gallium antimonide/In<sub>0.5</sub>Ga<sub>0.5</sub>As<sub>0.5</sub>Sb<sub>0.5</sub> heterojunction on a (001) InP substrate
functional: ML-HSE06 + spin-orbit coupling
remark: this method failed a lab check
valence-band edge of the first layer above that of the second layer: 0.3 eV

orthorhombic NaInTi<sub>2</sub>O<sub>6</sub> [No. 26], neutral O vacancy (V<sub>O</sub>), O-rich conditions
functional: ML-r2SCAN meta-GGA
defect formation energy: 4.7 eV

triclinic B<sub>18</sub>H<sub>32</sub>MnN<sub>2</sub>O<sub>8</sub>P<sub>2</sub> [No. 2]
functional: ML-r2SCAN+rVV10
K<sub>0</sub>: 15 GPa

ZrMo<sub>2</sub>(111) [Fd-3m]/zinc sulfide (110) [F-43m]
functional: ML-r2SCAN+rVV10 with HSE06 band edges
remark: this method failed a lab check
Schottky barrier height for electrons: 1.0 eV

tetragonal SrLaCuN<sub>2</sub> [No. 141]
functional: ML-r2SCAN meta-GGA
predicted E<sub>gap</sub>: 0.4 eV

Co<sub>2</sub>FeAl(100) [Fm-3m]/boron subphosphide (10-11) [R-3m]
functional: ML-r2SCAN+rVV10
remark: this method failed a lab check
work of separation: 4.1 J/m²

hexagonal Sr<sub>4</sub>Ca<sub>3</sub>MgHg<sub>9</sub> [No. 194]
functional: ML-r2SCAN meta-GGA
resistivity ρ at 300 K: 61 uOhm cm

triclinic Zr<sub>7</sub>CrO<sub>16</sub> [No. 1]
functional: ML-r2SCAN+U
shear modulus G: 92 GPa

magnesium aluminate (110) [Fd-3m]/strontium titanate (100) [Pm-3m]
functional: ML-r2SCAN+rVV10
remark: this method failed a lab check
work of separation: 1.8 J/m²

hexagonal Ti [No. 194], V as a dilute alloying solute
functional: ML-r2SCAN meta-GGA
dissolution energy from the elemental solute: 0.5 eV

orthorhombic Ba<sub>2</sub>CaP<sub>4</sub> [No. 43]
functional: ML-r2SCAN meta-GGA
predicted E<sub>gap</sub>: 1.0 eV

CeMnO4 [Cmcm]
functional: ML-r2SCAN and PBEsol+U
ε<sub>∞</sub>: 9

tetragonal KTlIn<sub>2</sub>Se<sub>4</sub> [No. 97]
functional: ML-r2SCAN+rVV10
average electron effective mass: 0.5 m_e

film of titanium aluminide (101) on Ti-terminated 211 MAX-type Ti<sub>2</sub>AlN(0001)
functional: ML-r2SCAN+rVV10
remark: this method failed a lab check
work of separation: 4.4 J/m²

Li3B2As3 [P21/m], B vacancy, in the growth that favours it most
functional: ML-r2SCAN+rVV10 with HSE06 band edges
remark: further charges may be stable
defect formation enthalpy with the Fermi energy at midgap: 1.1 eV

trigonal Mg<sub>3</sub>ScN<sub>3</sub> [No. 162]
functional: ML-r2SCAN meta-GGA
K<sub>0</sub>: 130 GPa

monoclinic Li<sub>2</sub>PrNdTe<sub>4</sub> [No. 10]
functional: ML-r2SCAN meta-GGA
high-frequency dielectric constant ε<sub>∞</sub> (r2SCAN): 7.8

non-crystalline 83.9SiO<sub>2</sub>–8.6TiO<sub>2</sub>–4.3Al<sub>2</sub>O<sub>3</sub>–3.2Y<sub>2</sub>O<sub>3</sub> (mol%)
functional: ML-r2SCAN+rVV10
remark: a learned potential made the glass
ΔE<sub>form</sub>: -3.1 eV atom⁻¹

film of rhodium(001) on B-terminated aluminium diboride-type aluminum diboride (0001)
functional: ML-r2SCAN+rVV10
remark: this method failed a lab check
work of separation: 5.1 J/m²

BiAl0.75Sc0.25O3/AgSbO3 on PbHf0.75Ti0.25O3(001)
functional: an ML model of a dielectric-dependent hybrid + spin-orbit coupling
remark: this method failed a lab check
conduction-band edge of the second layer above that of the first layer: -2.0 eV

tetragonal La<sub>5</sub>PtTe<sub>4</sub> [No. 139]
functional: ML-r2SCAN+rVV10
formation energy: -1.7 eV atom⁻¹

gallium nitride (10-10) with a Sc<sub>3</sub>CoC<sub>4</sub> overlayer
functional: ML-r2SCAN with HSE06 band edges
remark: this method failed a lab check
Schottky barrier height for electrons: 1.0 eV

Cs2KLi3U3Br5Cl10 [P-1]
functional: ML-HSE06 hybrid DFT
predicted E<sub>gap</sub>: 2.4 eV

monoclinic Cs<sub>2</sub>Ni(SeO<sub>4</sub>)<sub>2</sub>·6H<sub>2</sub>O [No. 14]
functional: ML-r2SCAN meta-GGA
average electron effective mass: 0.6 m_e